# Output of a DFT surrogate for real and hypothetical materials (not simulated directly)

* monoclinic Sr₂ZnPN (P2₁/m), at 300 K: ML-r²SCAN wave-like tunneling share of κ_L in percent 3.1